Predictions of a model fitted to DFT for known or invented materials (not simulated directly).

[ML-r²SCAN] LaYIn6 in P4/m, (113) surface: energy of adsorption of CO (r²SCAN meta-GGA) = -1.1 eV
[an ML model of the study of adsorption in HSE06 (starting from r2SCAN's structures)] BaYNaTe3 in Cmcm, (130) surface: HSE06-calculated hydrogen adsorption energy ΔE_H = 1.4 eV
[ML-RPBE] Mn2TaTe2 in No. 62, (0 0 1) surface: energy of sulfur adsorption with the revised Perdew–Burke–Ernzerhof (RPBE) functional = 0.5 eV
[ML-RPBE] Pt4LaSi in No. 191, (0001) surface: energy of sulfur adsorption with the revised Perdew–Burke–Ernzerhof (RPBE) functional = -1.8 eV
[ML-RPBE] SnMgLa in No. 62, (1 0 1) surface: energy of carbon adsorption with the revised Perdew–Burke–Ernzerhof (RPBE) functional = 2.3 eV
[ML-RPBE] Zr2Ti in Cmcm, (110) surface: energy of carbon adsorption with the revised Perdew–Burke–Ernzerhof (RPBE) functional = 0.2 eV
[an ML model of the study of adsorption in HSE06 (starting from r2SCAN's structures)] Ta2ZrGe3 in No. 166, (0001) surface: HSE06-calculated fluorine adsorption energy ΔE_F = -1.7 eV
[an ML model of the study of adsorption in HSE06 (starting from r2SCAN+rVV10's structures)] TiZn2GeN4 in No. 82, (1 0 2) surface: HSE06-calculated sulfur adsorption energy ΔE_S = -0.9 eV
[an ML model of the study of adsorption in HSE06+D4 (starting from r2SCAN's structures)] Ru2W3O12 in Cmm2, (111) surface: H* adsorption energy ΔE_ads (hybrid DFT, HSE06+D4) = -1.4 eV
[ML-r²SCAN] LiSc6Fe3Rh15Au9 in P-1, (11-2) surface: fluorine adsorption energy calculated with the r²SCAN functional = -1.5 eV
[ML-BEEF-vdW, on RPBE's structures] indium orthovanadate in No. 141, (0 0 1) surface: ΔE_ads of O* (DFT, BEEF-vdW) = 3.7 eV
[ML-RPBE] BeMn2TeF4 in P-4, (100) surface: energy of hydrogen adsorption with the revised Perdew–Burke–Ernzerhof (RPBE) functional = 0.6 eV